At the ML-r2SCAN meta-GGA level, orthorhombic BeCdSn2Se4S2 (C2221) shows an ionic permittivity of 3.50.
At the ML-r2SCAN+rVV10 shifted to the HSE06 gap level, orthorhombic YO(PO3) (Aem2) shows a long-wavelength refractive index of 1.72.
At the ML-r2SCAN meta-GGA level, triclinic ScZnAgSeS2 (P-1) shows a total intensity of the IR-active modes of 2512 km/mol.
At the ML-r2SCAN with HSE06 band edges level, RhIn on Ga2AsP(110) (remark: this method failed a lab check) shows a φBp of 0.65 eV.
According to ML-r2SCAN+rVV10, B21H12 (R3c) has a second-order elastic constant C33 of 40 GPa.
At the ML-r2SCAN meta-GGA level, SrSc2(SeO3)4 (P-1) shows a clamped-ion polarisability of 30.1 Å³ per formula unit.
At the ML-HSE06+SOC level, the In0.5625Al0.4375As0.3125Sb0.6875/InxAl1−xSb (x = 0.0625) heterojunction grown on In0.875Al0.125As(001) shows a predicted bandgap of In0.0625Al0.9375Sb of 1.27 eV.
According to ML-r2SCAN meta-GGA, monoclinic CaCoRh (P21/c) has an absorption cross section per unit volume of a small sphere in water from 700 to 1350 nm of 4.75 μm²/μm³.